Estimated by a model fitted to DFT

ML-predicted r2SCAN+rVV10 predicts that the P4_2/mnm SnO2(100)/R-3m AgScO2(01-12) interface has a separation work of 1.29 J m-2.
ML-predicted r2SCAN+rVV10 gives the P4_2/mnm MoO2(101)/Fd-3m LiGa(111) interface a separation work of 2.16 J m-2.
ML-predicted r2SCAN+rVV10 predicts that the Im-3m Nb(110)/Pnma SnSe(100) interface (remark: this method failed a lab check: work of separation) has a separation work of 2.24 J m-2.
ML-predicted r2SCAN+rVV10 gives Zn(0001) on Mo2B(101) (CuAl2 structure) (remark: this method has passed no lab check, and failed one on pairs that react) an ideal work of separation (W_sep) of 3.14 J m-2.
ML-predicted r2SCAN+rVV10 predicts that the P4_2/mnm MgF2(100)/Fm-3m NaF(100) interface has a separation work of 0.27 J m-2.
ML-predicted r2SCAN+rVV10 predicts that the Pt(111)/Mg-terminated MgB2(0001) (aluminium diboride type) interface (remark: this method has passed no lab check, and failed one on pairs that react) has an ideal work of separation (W_sep) of 4.27 J m-2.
ML-predicted r2SCAN+rVV10 gives the Pm-3m YZn(110)/Pm-3m SrHg(110) interface a separation work of 1.56 J m-2.
ML-predicted r2SCAN+rVV10 predicts that the Pnma LaInO3(100)/Pnma LaScO3(001) interface has a separation work of 2.69 J m-2.
ML-predicted r2SCAN+rVV10 predicts that the K(110)/HfO2(001) (tetragonal zirconia structure) interface (remark: this method failed a lab check: a work of adhesion's change between two substrates) has an ideal work of separation (W_sep) of 0.76 J m-2.
ML-predicted r2SCAN+rVV10 gives the Cmcm FeAl6(001)/I4/mcm Mo5Si3(110) interface a separation work of 3.65 J m-2.
ML-predicted r2SCAN+rVV10 gives the Cmcm TiSi2(001)/I4/mcm Ta2Ni(211) interface a separation work of 4.09 J m-2.
ML-predicted r2SCAN+rVV10 gives the I-42m Cu2ZnSiTe4(001)/I4/mcm SrS2(001) interface a separation work of 0.8 J m-2.
ML-predicted r2SCAN+rVV10 gives the P6/mmm LaCu2(0001)/Cmcm CrB(010) interface a separation work of 3.79 J m-2.
ML-predicted r2SCAN+rVV10 predicts that the Pm-3m ZrRh3(100)/P4_2/mnm IrO2(101) interface has a separation work of 4.34 J m-2.
ML-predicted r2SCAN+rVV10 predicts that the Im-3m Ir3Ge7(110)/F-43m TiCoSb(110) interface (remark: this method failed a lab check: work of separation) has a separation work of 3.01 J m-2.
ML-predicted r2SCAN+rVV10 gives I4/mcm Zr2Si(001) on Pm-3m TmIn3(100) a separation work of 3.1 J m-2.